Surrogate-model predictions for real and hypothetical materials (not calculations)

We ran ML-r2SCAN+rVV10 with HSE06 band edges on the $\mathrm{V_{Hg}}$ defect in ordered HgW$_{1.5}$Mo$_{0.5}$Se$_{4}$ [#164] (at the chemical potential limit most favorable to the defect) (remark: further charges may be stable) and found that its defect formation energy at mid-gap is 0.43 eV.
When AgGe/a-Al$_{2}$O$_{3}$ is calculated with ML-r²SCAN (remark: a learned potential made the glass), the unrelaxed W$_{sep}$ is 0.52 J/m².
When Zn$_{3}$Ti$_{2}$B [#25] is calculated with ML-r²SCAN, the formation energy is -0.41 eV/atom.
We ran ML-r2SCAN+rVV10 on CoN$_{2}$F$_{2}$ [#46] and found that its CBM effective mass is 26.1 m_0.
We ran ML-r²SCAN on VNbSrO$_{6}$ [#123] and found that its estimated band gap is 1.10 eV.
We ran ML-r²SCAN on MgLi$_{2}$C$_{3}$ [#118] and found that its estimated band gap is 1.72 eV.
When amorphous Sn53Nb47 oxide is calculated with ML-r2SCAN+rVV10 (remark: a learned potential made the glass), the energy of formation is -2.29 eV/atom.
When LuLiP$_{2}$S$_{6}$ [#194] is calculated with ML-r²SCAN, the directionally averaged lattice thermal conductivity κ$_{l}$ at 300 K for a monoisotopic composition (Peierls–Boltzmann equation, r2SCAN) is 2.01 W/m-K.
When AuOs$_{6}$Zn$_{7}$TaY$_{3}$ [#187] is calculated with ML-r²SCAN, the elastic shear modulus is 49.0 GPa.
When a Bi$_{0.5}$Y$_{0.5}$InO$_{3}$/NaNbO$_{3}$ heterostructure, coherently strained to (001)-oriented Sr$_{0.5}$Pb$_{0.5}$SnO$_{3}$ is calculated with an ML model of a dielectric-dependent hybrid with spin–orbit coupling (remark: this method failed a lab check), the VBO (first layer relative to the second layer) is 0.51 eV.
We ran ML-r2SCAN+rVV10 with HSE06 band edges on 1L MoSSe (Se side down) on a TiSe$_{2}$ electrode (remark: this method failed a lab check) and found that its electron injection barrier is 1.67 eV.
We ran ML-r2SCAN+U and HSE06 on V$_{2}$HfO$_{6}$ [#8] and found that its static k value is 26.8.